Calculated results with some random noise added

According to approximate HSE06, the (Sn(In) + V(In)) complex in zinc-blende InP (remark: Sn_In–v_In can rearrange into a lower defect) has a (1-/2-) double acceptor level above the valence band of 0.74 eV. According to approximate r2SCAN, diffusion of interstitial Be in diamond-cubic Si in Fd3̄m (charge state +2) (remark: The lowest form's or the saddle's largest moves, in the smaller cell and then in HSE06, add up to over 0.8 Å, so HSE06's value is less sure) has a 3D migration barrier of 0.36 eV. At the approximate HSE06 level, the (Mg(Sc) + V(O)) complex in cubic Sc₂O₃ shows a (1+/0) donor level above the valence band of 4.71 eV. At the approximate HSE06 level, Ta on Hf's site next to interstitial H in monoclinic HfO2 in P21/c shows an Eb ((Ta(Hf)-Hᵢ)²⁻ from Ta(Hf)¹⁻ + Hᵢ¹⁻, energy cost of separating the pair) of -0.31 eV. According to approximate HSE06, Y on Hf's site next to Y on Hf's site in HfSiO4 in I41/amd has an Eb (EF at the CBM, energy cost of separating the pair) of -0.17 eV. According to approximate HSE06, the (Sc(Al) + Si(Al)) complex in wurtzite AlN in P6₃mc has an Eb (EF at midgap, energy cost of separating the pair) of 0.19 eV. At the approximate HSE06 level, Y on La's site next to a vacancy of La in hexagonal La2O3 in P-3m1 (remark: the host may rearrange around Y_La–v_La(0); the host may rearrange around Y_La–v_La(-1)) shows a (0/1-) acceptor level above the valence band of 0.24 eV. At the approximate HSE06 level, the (Zr(Si) + Kᵢ) complex in alpha-quartz SiO₂ in P3₂21 shows an Eb (EF at the VBM, energy cost of separating the pair) of 0.2 eV. According to approximate HSE06, the (Al(In) + Si(In)) complex in cubic In₂O₃ has an Eb (EF at midgap, energy cost of separating the pair) of 0.13 eV. At the approximate r2SCAN level, Co migration by the interstitial mechanism in C in Fd-3m (diamond-cubic, charge 0, unpaired electrons: 1) shows a 3D migration barrier of 0.34 eV. At the approximate HSE06 level, the (Sc(Hf) + V(O)) complex in monoclinic HfZrO₄ in Pc (an ordered alloy) shows a (1-/2-) double acceptor level above the valence band of 5.56 eV. According to approximate HSE06, the (C(Ga) + Fᵢ) complex in wurtzite GaN (remark: C_Ga–F_i(+2) can rearrange into a lower defect; C_Ga–F_i can rearrange into a lower defect; F_i can rearrange into a lower defect) has an Eb ((C(Ga)-Fᵢ)²⁺ from C(Ga)¹⁺ + Fᵢ¹⁺, energy cost of separating the pair) of 1.66 eV.